A fitted model's guesses.

orthorhombic Sc2PtZn3 (Pmm2) was studied in ML-r2SCAN, where its universal anisotropy index A^U equals 0.41. tetragonal Ca2Ni4GaSi3 (P-4m2) was studied in ML-r2SCAN, where its universal anisotropy index A^U equals 0.56. Within ML-r2SCAN, triclinic MgCO3·5H2O (P-1) is found to have a universal anisotropy index A^U of 2.44. monoclinic Nd4HfTi2Ge2O16 (P2_1/c) was studied in ML-r2SCAN, where its universal anisotropy index A^U equals 0.222. tetragonal Ta2Nb3In (P4/mmm) was studied in ML-r2SCAN, where its universal anisotropy index A^U equals 0.180. monoclinic Ta2PtSe2S4 (C2/m) was studied in ML-r2SCAN+rVV10, where its universal anisotropy index A^U equals 5.4. trigonal Hf4Sn2CN (P-3m1) was studied in ML-r2SCAN, where its universal anisotropy index A^U equals 0.095. Within ML-r2SCAN, Ca2ScPd3 (P4/mmm) is found to have a universal anisotropy index A^U of 0.124. Within ML-r2SCAN+rVV10, Ag2HfO3 (P21/m) is found to have a universal anisotropy index A^U of 6.7. monoclinic Li4SeO5 (C2/c) was studied in ML-r2SCAN, where its universal anisotropy index A^U equals 1.07. hexagonal PtLuTaO6 (P6_3/m) was studied in ML-r2SCAN, where its universal anisotropy index A^U equals 0.83. Within ML-r2SCAN, tetragonal Y5InSi4 (P4/mmm) is found to have a universal anisotropy index A^U of 0.88. Within ML-r2SCAN, orthorhombic Ti6AgZn5 (Cmmm) is found to have a universal anisotropy index A^U of 3.0. Tm2Ni3Si5 (Ibam) was studied in ML-r2SCAN, where its universal anisotropy index A^U equals 0.31. Within ML-r2SCAN, Ca2ZnSe2S (P21/c) is found to have a universal anisotropy index A^U of 0.31. Within ML-r2SCAN, La3SbSe2 (C2/m) is found to have a universal anisotropy index A^U of 2.19. Within ML-r2SCAN, orthorhombic ScZn2Sn2 (Cmcm) is found to have a universal anisotropy index A^U of 0.230. Within ML-r2SCAN, tetragonal LaIrH6 (P4/mmm) is found to have a universal anisotropy index A^U of 0.51. Within ML-r2SCAN, tetragonal ScZrRh2 (P4/mmm) is found to have a universal anisotropy index A^U of 1.79. Within ML-r2SCAN, tetragonal ZrIr2As2 (P4/nmm) is found to have a universal anisotropy index A^U of 0.54. Within ML-r2SCAN, Ca2Cu3 (Immm) is found to have a universal anisotropy index A^U of 0.62. rhombohedral strontium arsenate (R-3m) was studied in ML-r2SCAN, where its universal anisotropy index A^U equals 0.49. Within ML-r2SCAN, LaMgAuSc2 (I-4m2) is found to have a universal anisotropy index A^U of 0.76. Within ML-r2SCAN, HfTiV4MoRu7 (F-43m) is found to have a universal anisotropy index A^U of 0.081. Within ML-r2SCAN, orthorhombic Y3In11 (Immm) is found to have a universal anisotropy index A^U of 1.43. monoclinic Al2CrO5 (C2/c) was studied in ML-r2SCAN+U, where its universal anisotropy index A^U equals 0.202. tetragonal La3Te2Zn (P4/mmm) was studied in ML-r2SCAN, where its universal anisotropy index A^U equals 2.04. orthorhombic La4PtGa3 (Imm2) was studied in ML-r2SCAN, where its universal anisotropy index A^U equals 1.36. orthorhombic W3MoAl8 (C222) was studied in ML-r2SCAN, where its universal anisotropy index A^U equals 0.165. In3Ga2Fe10Tc5 (P63/m) was studied in ML-r2SCAN, where its universal anisotropy index A^U equals 0.87. monoclinic Ba5Bi2O8 (P2_1/c) was studied in ML-r2SCAN, where its universal anisotropy index A^U equals 0.57. Within ML-r2SCAN, orthorhombic Ca2AuZnGe2 (Pmm2) is found to have a universal anisotropy index A^U of 0.54.